# Output of a DFT surrogate for materials that may not exist (not first-principles results)

## RbAlP2 (P2_1, #4)
ML-r²SCAN results
bulk modulus: 34.9 GPa

## SrY2F8 (C2)
ML-r²SCAN results
bulk modulus: 89 GPa

## In3Sn8Pb21 (P4/mmm, #123)
ML-r2SCAN+rVV10 results
bulk modulus: 45.5 GPa

## NbCo5In2 (I4/mmm, #139)
ML-r²SCAN results
bulk modulus: 149 GPa

## La3Ni17Ir6Rh7 (P63mc)
ML-r²SCAN results
bulk modulus: 200 GPa

## Y6ZnSn2Se14 (P3, #143)
ML-r²SCAN results
bulk modulus: 52 GPa

## Zn2Cd2FeGeSe5 (P21/c)
ML-r²SCAN results
bulk modulus: 53 GPa

## Mn4Zn2CN (P-3m1)
ML-r²SCAN results
bulk modulus: 123 GPa